Learned estimates of DFT results (not calculations)

Calculations on triclinic TiMgO3 [No. 1] with ML-DFT-r2SCAN yield an estimated band gap of 3.60 eV. With ML-DFT-r2SCAN, we obtain for tetragonal Cu3In12LaSr6Ba4 [No. 123] an estimated band gap of 0.00 eV. With ML-DFT-r2SCAN, we obtain for TiCo3Zn2C2 [P3m1] an estimated band gap of 0.00 eV. With ML-DFT-r2SCAN, we obtain for tetragonal Ba2Mg2As3PtAu20 [No. 139] an estimated band gap of 0.00 eV.